Estimated by a model fitted to DFT

{"formula": "P6/mmm HfB2(0001) on Pbcn W2C(010)", "xc": "ML-estimated r2SCAN+rVV10", "work of separation [J/m2]": 5.6}
{"formula": "PtSn2 (110)/TbTe (100) interface", "xc": "ML-estimated r2SCAN+rVV10", "work of separation [J/m2]": 1.1}
{"formula": "I4/mmm In(110) on C2/m As2Te3(001)", "xc": "ML-estimated r2SCAN+rVV10", "remark": "this method failed a lab check: work of separation", "work of separation [J/m2]": 0.5}
{"formula": "rhombohedral LaAlO3 (10-14)/SrO (100) interface", "xc": "ML-estimated r2SCAN+rVV10", "work of separation [J/m2]": 0.9}